Values estimated by a neural network:

We ran ML-r2SCAN meta-GGA on orthorhombic MgZnPb$_2$F$_{12}$ (space group Cmc2$_1$, #36) and found that its effective mass (holes) is 6.8 m0.

When MgCa2CdTe4 (space group I-42m) is calculated with ML-HSE06 hybrid DFT, the estimated E$_g$ is 2.79 eV.

When arsenic-tellurium-selenium-sulfur glass (16 at.% As, 49 at.% Te, 11 at.% Se and 24 at.% S) is calculated with an ML model of a learned potential, the ρ is 4.73 g cm⁻³.

When hexagonal Mg$_4$Rh$_2$GaSi (space group P$\bar{6}$m2, #187) is calculated with ML-HSE06 hybrid DFT, the estimated E$_g$ is 0.00 eV.

We ran an ML model of the study of adsorption in HSE06 (starting from r2SCAN's structures) on the (1 0 0) facet of monoclinic tungsten trioxide (space group P2$_1$/c, #14) and found that its HSE06 adsorption energy of Cl is 1.21 eV.

We ran ML-HSE06, on the structure from r2SCAN+U on orthorhombic Mg$_2$CoV$_2$O$_8$ (space group Cmce, #64) and found that its ε$_∞$ is 3.97.

When a Ga$_{0.625}$Al$_{0.375}$P/Ga$_{0.5625}$Al$_{0.4375}$As heterostructure, strained to GaAs (001) is calculated with ML-HSE06 + spin-orbit coupling (remark: this method failed a lab check), the barrier height for holes going from Al$_{0.375}$Ga$_{0.625}$P to Al$_{0.4375}$Ga$_{0.5625}$As is -0.27 eV.

When monoclinic PbHf(AsO$_4$)$_2$ (space group C2/m, #12) (temp. 300 K) is calculated with ML-r2SCAN meta-GGA, the isotopically pure lattice thermal conductivity is 1.17 W/m·K.

When Al$_{20.5}$Si$_{19.7}$O$_{38.8}$N$_{20.9}$ glass is calculated with an ML model of a learned potential, the ρ is 2.81 g cm⁻³.

We ran ML-HSE06 + spin-orbit coupling on a GaSb$_{0.9375}$As$_{0.0625}$/InSb$_{0.0625}$As$_{0.9375}$ heterostructure, strained to In$_{0.875}$Al$_{0.125}$As (001) (remark: this method failed a lab check) and found that its barrier height for holes going from GaAs$_{0.0625}$Sb$_{0.9375}$ to InAs$_{0.9375}$Sb$_{0.0625}$ is 0.48 eV.

When Y4Ga12Cu9Ni2 (space group Ama2) is calculated with ML-r2SCAN meta-GGA, the heat of formation is -0.44 eV atom⁻¹.

We ran ML-r2SCAN meta-GGA on the (20-21) surface of BeGaAlAs2Se (space group P3m1) and found that its E$_{surf}$ is 0.79 J m⁻².

We ran ML-r2SCAN+rVV10 on (Si$_{0.74}$Ti$_{0.26}$)O$_2$ glass (remark: a learned potential made the glass) and found that its ρ is 2.47 g cm⁻³.

We ran ML-r2SCAN+rVV10 on tetragonal B$_8$Sb (space group I4/mmm, #139) and found that its estimated E$_g$ is 0.50 eV.

When the (100) surface of Na2Mg2Si2O7 (space group Ama2) (from the bulk band edges) is calculated with ML-r2SCAN meta-GGA, the ionization potential is 5.86 eV.

We ran ML-r2SCAN meta-GGA on the (0001) facet of hexagonal Nb$_3$CSi (space group P6$_3$/m, #176) and found that its work function is 4.10 eV.

When monoclinic Ca$_4$Si$_6$AgAu (space group C2/m, #12) is calculated with ML-r2SCAN meta-GGA, the plasma frequency is 2.79 eV.

We ran ML-r2SCAN meta-GGA on monoclinic Nd$_4$Cr$_3$CdPd$_4$ (space group C2/m, #12) (remark: 4f levels left out) and found that its estimated E$_g$ is 0.00 eV.

We ran ML-r2SCAN+rVV10 on orthorhombic cesium fluoride (space group Cmcm, #63) and found that its effective mass (holes) is 2.72 m0.

When migration of the Si vacancy in orthorhombic zirconium disilicide (space group Cmcm, #63) (path: the easiest) is calculated with ML-r2SCAN on a learned potential's paths, the diffusion energy barrier is 0.32 eV.

When Zn3Be4O7 (space group P63) is calculated with ML-HSE06 hybrid DFT, the estimated E$_g$ is 5.11 eV.

When ML MoS$_2$ contacted by Tl (0001) is calculated with ML-r2SCAN+rVV10 with HSE06 band edges (remark: this method failed a lab check), the n-type SBH is 0.22 eV.

When orthorhombic KAuS$_5$ (space group Ibam, #72) is calculated with ML-r2SCAN+rVV10, the electron effective mass m* is 1.10 m0.

When monoclinic Rb$_4$Na$_2$HfTiO$_2$F$_{10}$ (space group Cm, #8) is calculated with ML-r2SCAN meta-GGA, the r2SCAN electronic dielectric constant is 2.26.

When tetragonal La$_3$Ni$_6$GeSb$_5$ (space group P$\bar{4}$m2, #115) is calculated with ML-r2SCAN meta-GGA, the elastic shear modulus is 45.1 GPa.

We ran ML-r2SCAN meta-GGA on a neutral N vacancy in Ca5Ti2N6 (space group C2) (N-rich) and found that its energy of formation is 3.49 eV.

When the (1 0 0) facet of tetragonal O$_8$MoGa$_2$Sn (space group P4$_2$/mmc, #131) is calculated with ML-r2SCAN meta-GGA, the E$_{surf}$ is 0.78 J m⁻².

We ran ML-r2SCAN on a learned potential's paths on Mo hopping between interstitial positions in cubic FeMo$_2$ (space group Fd$\bar{3}$m, #227) (path: the easiest) and found that its diffusion energy barrier is 0.44 eV.

When the (001) surface of MnRu3Al4 (space group I4/mmm) is calculated with ML-r2SCAN meta-GGA, the E$_{surf}$ is 2.33 J m⁻².

When the (0 0 1) facet of tetragonal B$_2$AsP (space group P$\bar{4}$m2, #115) (from the bulk band edges) is calculated with ML-HSE06 hybrid DFT, the ionization potential is 5.58 eV.

We ran ML-r2SCAN+rVV10 on Zr-Hf-Lu-Ti-O glass (cation ratio Zr:Hf:Lu:Ti = 43:34:15:8) (remark: a learned potential made the glass) and found that its ΔE$_{form}$ is -3.68 eV atom⁻¹.

We ran ML-r2SCAN+rVV10 on SrSBr2 (space group Cm) and found that its estimated E$_g$ is 2.71 eV.